Estimates, from a fitted model

Table. ML-estimated band gap [eV].
NaScAs$_2$Se$_6$ is 1.49
Rb3P is 0.87
CdO0.19Te0.81 is 1.09
Ag0.99Cs0.01BiSe1.2S0.4Te0.4 is 0.41
HoAl2BrO4 is 6.15
Bi$_2$Lu$_2$CaS$_7$ is 1.37
SnRbK$_2$Cl$_6$ is 1.92
Cu$_7$GeTe$_5$Br$_{0.04}$I$_{0.96}$ is 0.97
PtNa$_8$O$_6$ [R-3] is 2.05
MnLaRb$_3$Sb$_4$O$_7$ is 1.80
BaZrSe$_{2.17}$S$_{0.83}$ [Pnma] is 1.40
IrCaLa$_2$O$_6$ is 0.72
Zn$_3$B$_2$N$_4$ is 3.16
Ga$_2$Te$_5$Br$_2$ is 1.35
CdAl$_{15}$C$_{10}$N$_5$ is 2.18
BaSiTe$_3$ is 1.48